Machine-learning estimates, not calculations

surrogate r2SCAN+rVV10 run on A15 Nb3Te (100)/tetragonal NbP (001) stack finished: work of separation = 4.15 J/m2
surrogate r2SCAN+rVV10 run on Pbam Y4C5(010) on Im-3m W(100) finished: work of separation = 4.34 J/m2
surrogate r2SCAN+rVV10 run on pyrite-type CuS2 (100)/orthorhombic Pb2OClF (010) stack (remark: this method failed a lab check: work of separation) finished: work of separation = 0.37 J/m2
surrogate r2SCAN+rVV10 run on Pm-3m TiRe(100) on Fm-3m CaF2(110) (remark: this method failed a lab check: work of separation) finished: work of separation = 0.77 J/m2
surrogate r2SCAN+rVV10 run on hexagonal Cr2AlC (0001)/hexagonal Pt2Si3 (0001) stack finished: work of separation = 4.29 J/m2
surrogate r2SCAN+rVV10 run on trigonal SrMg2Sb2 (0001)/rhombohedral NaYS2 (0001) stack finished: work of separation = 0.52 J/m2
surrogate r2SCAN+rVV10 run on orthorhombic MoO3 (100)/tetragonal Ga2AsP (100) [zincblende (110)] stack finished: work of separation = 0.46 J/m2
surrogate r2SCAN+rVV10 run on cubic AlAs (100)/L-Mg2NF (001) stack finished: work of separation = 1.41 J/m2